Surrogate-model predictions

formula  space group  case  functional  result
hafnon (hafnium(IV) silicate)  -  v_O–W_Hf  ML-predicted DFT-HSE06  binding energy (positive if they attract) (W_Hf(-2) + v_O(0) → W_Hf–v_O(-2)) 1.87 eV
baddeleyite (zirconium(IV) oxide)  -  C_i–v_Zr  estimated DFT-HSE06  binding energy (positive if they attract) (Fermi level at the conduction band's bottom) -1.32 eV
beta-gallium sesquioxide  C2/m, No. 12  Mn_i–v_Ga  ML-estimated DFT-HSE06  binding energy (positive if they attract) (v_Ga(-2) + Mn_i(+2) → v_Ga–Mn_i(0)) 4.59 eV
monoclinic HfZrO4 (hafnium zirconate)  Pc, No. 7  Mg_Hf–B_Zr, alloy with ordered site occupancy  ML-DFT-HSE06  binding energy (positive if they attract) (B_Zr(-1) + Mg_Hf(-2) → B_Zr–Mg_Hf(-3)) 0.06 eV
theta-aluminum(III) oxide  C2/m, No. 12  Hf_Al–B_Al  surrogate DFT-HSE06  binding energy (positive if they attract) (B_Al(0) + Hf_Al(0) → B_Al–Hf_Al(0)) 0.47 eV
InGaZnO4  P2/m  Y on Zn's site next to a vacancy of O, an ordered alloy  surrogate DFT-HSE06  binding energy (positive if they attract) (Y_Zn(+1) + v_O(+2) → Y_Zn–v_O(+3)) -0.7 eV
alpha-quartz germanium(IV) oxide  -  Sc_Ge–B_Ge  ML-estimated DFT-HSE06  binding energy (positive if they attract) (B_Ge(-1) + Sc_Ge(0) → B_Ge–Sc_Ge(-1)) 1.04 eV
rutile tin(IV) oxide  P4_2/mnm, No. 136  N_O–Mg_Sn  estimated DFT-HSE06  binding energy (positive if they attract) (Mg_Sn(0) + N_O(+2) → Mg_Sn–N_O(+2)) 3.76 eV
cubic C (carbon)  Fd-3m, No. 227  K_i–B_C  ML-estimated DFT-HSE06  binding energy (positive if they attract) (Fermi level at mid-gap) 1.24 eV
bixbyite diindium trioxide  Ia-3, No. 206  v_O–Cu_In  estimated DFT-HSE06  binding energy (positive if they attract) (Cu_In(-2) + v_O(+2) → Cu_In–v_O(0)) 2.43 eV
diamond-cubic Ge  Fd-3m  Mg on Ge's site next to Sn on Ge's site  ML-DFT-HSE06  binding energy (positive if they attract) (Mg_Ge(-2) + Sn_Ge(0) → Mg_Ge–Sn_Ge(-2)) -0.1 eV
Si2N2O  Cmc21  Sn on Si's site next to interstitial Fe  ML-DFT-HSE06  binding energy (positive if they attract) (Sn_Si(0) + Fe_i(0) → Sn_Si–Fe_i(0)) 0.65 eV
hexagonal lanthanum sesquioxide  -  C_i–C_O  estimated DFT-HSE06  binding energy (positive if they attract) (C_O(+4) + C_i(+4) → C_O–C_i(+8)) -1.66 eV
MgO  Fm-3m  Li on Mg's site next to Se on O's site  ML-estimated DFT-HSE06  binding energy (positive if they attract) (Li_Mg(-1) + Se_O(+2) → Li_Mg–Se_O(+1)) 1.76 eV
Cu2O  Pn-3m  Br on O's site next to interstitial H  ML-DFT-HSE06  binding energy (positive if they attract) (between neutral defects) 0.73 eV
AlN (aluminium nitride)  -  Sn_Al–Ga_Al  surrogate DFT-HSE06  binding energy (positive if they attract) (Ga_Al(0) + Sn_Al(+1) → Ga_Al–Sn_Al(+1)) 0 eV